Machine-learning estimates, not calculations

ML-predicted r²SCAN+rVV10 predicts that a Nb5Te4(100)/MgSe2(110) stack (remark: this method failed a lab check: work of separation) has a separation work of 0.5 J m⁻².
ML-predicted r²SCAN+rVV10 predicts that a Sn(110)/Bi2S3(100) stack (remark: this method failed a lab check: work of separation) has a separation work of 0.4 J m⁻².
ML-predicted r²SCAN+rVV10 gives a ZnTiO3(0001)/ZnSiO3(100) stack a separation work of 1.9 J m⁻².
ML-predicted r²SCAN+rVV10 predicts that P-6m2 NbN(10-12) on P4mm BaTiO3(100) (remark: this method failed a lab check: work of separation) has a separation work of 3 J m⁻².
ML-predicted r²SCAN+rVV10 predicts that B-terminated TaB2(0001) with an Y(0001) overlayer (remark: this method has passed no lab check, and failed one on pairs that react) has an ideal work of separation (W_sep) of 4.3 J m⁻².
ML-predicted r²SCAN+rVV10 predicts that R-3 La4Ti3O12(0001) on P63/mmc MoSe2(0001) has a separation work of 0.5 J m⁻².
ML-predicted r²SCAN+rVV10 gives BaO(110) with a Pt(001) overlayer (remark: this method failed a lab check: a work of adhesion's change between two substrates) an ideal work of separation (W_sep) of 1.6 J m⁻².
ML-predicted r²SCAN+rVV10 gives Pca21 ZrO2(100) on P-3m1 MgI2(0001) a separation work of 0.3 J m⁻².
ML-predicted r²SCAN+rVV10 predicts that Tl(0001) on PbF2(111) (fluorite structure) (remark: this method failed a lab check: a work of adhesion's change between two substrates) has an ideal work of separation (W_sep) of 0.4 J m⁻².
ML-predicted r²SCAN+rVV10 gives a NiF2(100)/Ge(100) stack a separation work of 0.6 J m⁻².
ML-predicted r²SCAN+rVV10 gives a SrTl(110)/ferroelectric orthorhombic HfO2(110) stack (remark: this method failed a lab check: work of separation) a separation work of 1.4 J m⁻².
ML-predicted r²SCAN+rVV10 gives a Cr(111)/VRh3(110) stack a separation work of 5.1 J m⁻².
ML-predicted r²SCAN+rVV10 gives a PtSi(100)/KCuO2(010) stack (remark: this method failed a lab check: work of separation) a separation work of 0.4 J m⁻².
ML-predicted r²SCAN+rVV10 predicts that P4/mmm CoPt(101) on P4/mmm MnAl(001) has a separation work of 4.3 J m⁻².
ML-predicted r²SCAN+rVV10 predicts that a hexagonal NbN(10-10)/CdZnTe2(001) [zincblende (100)] stack (remark: this method failed a lab check: work of separation) has a separation work of 0.5 J m⁻².
ML-predicted r²SCAN+rVV10 gives a LaBO3(011)/Ca2SnO4(010) stack a separation work of 1.8 J m⁻².